All values below are estimates from a machine-learned model of what the named method would give, not calculations or measurements. Some random noise has been added.

The segregation energy (final minus initial energy as the dopant leaves the semiconductor interior for the best interface site) that ML-r2SCAN assigns to substitutional Bi on the Si site at the Rh2Si/Si(110) interface (remark: an idealized interface) is -0.9 eV.
Evaluating the bulk-to-interface transfer energy (dopant energy at the best interface site minus that in the semiconductor) for an extra Nb atom between lattice sites where ScSi (CrB type) meets Si(111) (remark: an idealized interface) with ML-r2SCAN gives -2.0 eV.
Within the ML-r2SCAN approximation, the energy of segregation (dopant at the optimal interface site minus dopant in the semiconductor) for the YGa/Ge(001) interface with a single Cr interstitial (remark: an idealized interface) takes the value about -2.2 eV.
The table lists the ML-HSE06 neutral-state binding energy for one Ru atom in place of a host Si atom immediately neighbouring Al at a site normally held by Si in Si as about 0.6 eV.
The ML-r2SCAN+rVV10 number for the relaxed separation work (lower of the values for leaving the impurity on the film or on the substrate) of the Pt(111)/VN(001) (rock salt structure) interface after the addition of 4.3 O atoms per square nanometre (remark: this method has passed no lab check, and failed one on pairs that react) is about 0.6 J/m2.
